Calculated results with some random noise added

At the approximate HSE06 level, arsenic on the nitrogen site paired with carbon substituting for nitrogen in wurtzite GaN (P63mc) shows a ε(+1/0) measured down from the conduction band edge of 2.38 eV.